{"formula": "GaGeCO6", "sg": "R3m", "case": "Cu on Ge's site", "xc": "an ML model of the study of a defect (r2SCAN, against HSE06's band edges)", "remark": "further charges may be stable", "formation energy of the defect with the Fermi level at mid-gap, under growth conditions that favour it [eV]": 1.03}
{"formula": "La2SnS5", "sg": "Pbam", "case": "Er on La's site, in the growth that favours it most", "xc": "ML-r2SCAN with HSE06 band edges", "remark": "further charges may be stable", "E_form (E_F at midgap) [eV]": 0.34}
{"formula": "BaC4Mg3O12", "sg": "R32", "case": "Al-on-Mg substitution (AlMg), in the growth environment that most promotes this defect", "xc": "ML-r2SCAN with HSE06 band edges", "remark": "further charges may be stable", "E_form (E_F at midgap) [eV]": 0.90}
{"formula": "Mg7SeTe38Zn32", "sg": "R3m", "case": "Te self-interstitial (Te_i), in the growth environment that most promotes this defect", "xc": "ML-r2SCAN+rVV10 with HSE06 band edges", "remark": "further charges may be stable", "E_form (E_F at midgap) [eV]": 2.04}
{"formula": "LiBe2InTe4", "sg": "Pmn21", "case": "Al on Be's site", "xc": "an ML model of the study of a defect (r2SCAN, against HSE06's band edges)", "remark": "further charges may be stable", "formation energy of the defect with the Fermi level at mid-gap, under growth conditions that favour it [eV]": 0.35}
{"formula": "C6H12N10O3", "sg": "P-1", "case": "interstitial N, in the growth that favours it most", "xc": "ML-r2SCAN with HSE06 band edges", "remark": "further charges may be stable", "E_form (E_F at midgap) [eV]": 3.07}
{"formula": "AgNaS", "sg": "P-1", "case": "Li-on-Na substitution (LiNa), in the growth environment that most promotes this defect", "xc": "ML-r2SCAN+rVV10 with HSE06 band edges", "remark": "further charges may be stable", "E_form (E_F at midgap) [eV]": 0.21}
{"formula": "Ag3P2Rb3S8", "sg": "P1", "case": "Rb self-interstitial (Rb_i)", "xc": "an ML model of the study of a defect (r2SCAN, against HSE06's band edges)", "remark": "further charges may be stable", "formation energy of the defect with the Fermi level at mid-gap, under growth conditions that favour it [eV]": 2.12}